# ML estimates for known or invented materials (not calculations)

trigonal In2CaNa2Se4S (P3) | ML-r2SCAN+rVV10 | electron effective mass in the ab plane 0.228 m_0
Rb2TcH2I4 (I4/mmm) | ML-r2SCAN+rVV10 | electron effective mass in the ab plane 3.1 m_0